A fitted model's guesses for known or invented materials (not simulated directly).

When amorphous Mg52B30Ti18 oxide is calculated with ML-r²SCAN (remark: a learned potential made the glass), the εs is 10.5.
When non-crystalline Se-Ge-Mg (34 at.% Ge and 3 at.% Mg, balance Se) is calculated with ML-r²SCAN (remark: a learned potential made the glass), the εs is 9.8.
When non-crystalline Se-Ti-Te-Sb (17 at.% Ti, 9 at.% Te and 8 at.% Sb, balance Se) is calculated with ML-r²SCAN (remark: a learned potential made the glass), the εs is 20.2.
We ran ML-r²SCAN on amorphous Ge76Ba24 oxide (remark: a learned potential made the glass) and found that its εs is 9.3.
We ran ML-r²SCAN on amorphous As47Al32Na21 oxide (remark: a learned potential made the glass) and found that its εs is 7.5.
We ran ML-r²SCAN on amorphous Si70Lu21Al9 oxynitride with 50% N (remark: a learned potential made the glass) and found that its εs is 9.2.
When non-crystalline YLaON (31.5 at.% Y, 12.2 at.% La, 37.7 at.% O and 18.6 at.% N) is calculated with ML-r²SCAN (remark: a learned potential made the glass), the εs is 22.7.
We ran ML-r²SCAN on amorphous Ta82H18 at 1.986 g/cm³ (remark: a learned potential made the glass) and found that its εs is 17.3.
When amorphous Ge33As26Se41 is calculated with ML-r²SCAN (remark: a learned potential made the glass), the εs is 14.5.
When non-crystalline SiNbZrON (13.9 at.% Si, 11.7 at.% Nb, 11 at.% Zr, 31.7 at.% O and 31.7 at.% N) is calculated with ML-r²SCAN (remark: a learned potential made the glass), the εs is 19.5.
We ran ML-r²SCAN on non-crystalline hafnium titanium magnesium oxide (Ti/(Hf+Ti+Mg) = 0.43, Mg/(Hf+Ti+Mg) = 0.1) (remark: a learned potential made the glass) and found that its εs is 22.3.
We ran ML-r²SCAN on non-crystalline AlBaON (44.3 at.% Al, 1.4 at.% Ba, 27.1 at.% O and 27.1 at.% N) (remark: a learned potential made the glass) and found that its εs is 9.6.
When non-crystalline Te-Se-Zr-Sb (34 at.% Se, 16 at.% Zr and 12 at.% Sb, balance Te) is calculated with ML-r²SCAN (remark: a learned potential made the glass), the εs is 27.5.
We ran ML-r²SCAN on non-crystalline SiAlLaON (20.1 at.% Si, 15.6 at.% Al, 5.3 at.% La, 33.6 at.% O and 25.3 at.% N) (remark: a learned potential made the glass) and found that its εs is 10.6.
When non-crystalline boron aluminum silicon oxide (Al/(B+Al+Si) = 0.26, Si/(B+Al+Si) = 0.18) is calculated with ML-r²SCAN (remark: a learned potential made the glass), the εs is 4.32.
When non-crystalline HfSiBON (21 at.% Hf, 12.4 at.% Si, 5.4 at.% B, 33.6 at.% O and 27.5 at.% N) is calculated with ML-r²SCAN (remark: a learned potential made the glass), the εs is 14.7.
We ran ML-r²SCAN on amorphous Si66Al28B6 oxynitride with 14% N (remark: a learned potential made the glass) and found that its εs is 5.27.
We ran ML-r²SCAN on non-crystalline tantalum silicon oxide (Si/(Ta+Si) = 0.25) (remark: a learned potential made the glass) and found that its εs is 13.2.
We ran ML-r²SCAN on non-crystalline aluminum hafnium silicon gallium oxide (Al₀.₈₆Hf₀.₀₇Si₀.₀₄Ga₀.₀₃O₁.₅₅₅) (remark: a learned potential made the glass) and found that its εs is 9.2.
When non-crystalline aluminum zinc hafnium oxide (Zn/(Al+Zn+Hf) = 0.31, Hf/(Al+Zn+Hf) = 0.16) is calculated with ML-r²SCAN (remark: a learned potential made the glass), the εs is 11.5.
We ran ML-r²SCAN on non-crystalline Al-Hf-N (39 at.% Hf and 18 at.% N, balance Al, mass density 2.530 g cm⁻³) (remark: a learned potential made the glass) and found that its εs is 16.2.
We ran ML-r²SCAN on non-crystalline tin tungsten silicon oxide (W/(Sn+W+Si) = 0.21, Si/(Sn+W+Si) = 0.21) (remark: a learned potential made the glass) and found that its εs is 10.9.
We ran ML-r²SCAN on amorphous Hf83Mo12Si5 oxide (remark: a learned potential made the glass) and found that its εs is 17.6.
When non-crystalline Ge-Hf-O (cation ratio Ge:Hf = 90:10) is calculated with ML-r²SCAN (remark: a learned potential made the glass), the εs is 6.59.
We ran ML-r²SCAN on amorphous As84Mg16 oxide (remark: a learned potential made the glass) and found that its εs is 8.4.
When non-crystalline tantalum strontium oxide (Sr/(Ta+Sr) = 0.37) is calculated with ML-r²SCAN (remark: a learned potential made the glass), the εs is 15.1.
We ran ML-r²SCAN on non-crystalline tantalum titanium magnesium zinc oxide (Ti/(Ta+Ti+Mg+Zn) = 0.31, Mg/(Ta+Ti+Mg+Zn) = 0.21, Zn/(Ta+Ti+Mg+Zn) = 0.15) (remark: a learned potential made the glass) and found that its εs is 19.8.
We ran ML-r²SCAN on non-crystalline tantalum aluminum zirconium oxide (Al/(Ta+Al+Zr) = 0.24, Zr/(Ta+Al+Zr) = 0.13) (remark: a learned potential made the glass) and found that its εs is 15.8.
When non-crystalline tin zirconium oxide (Sn₀.₅₃Zr₀.₄₇O₂) is calculated with ML-r²SCAN (remark: a learned potential made the glass), the εs is 17.8.
When non-crystalline silicon aluminum boron magnesium oxide (Si₀.₇₇Al₀.₁B₀.₀₈Mg₀.₀₅O₁.₈₆) is calculated with ML-r²SCAN (remark: a learned potential made the glass), the εs is 4.22.
We ran ML-r²SCAN on non-crystalline ZrSiTiON (22.9 at.% Zr, 8.4 at.% Si, 5.1 at.% Ti, 45.2 at.% O and 18.4 at.% N) (remark: a learned potential made the glass) and found that its εs is 21.7.
We ran ML-r²SCAN on non-crystalline Se-Ge-S-Sb (32 at.% Ge, 16 at.% S and 9 at.% Sb, balance Se) (remark: a learned potential made the glass) and found that its εs is 13.9.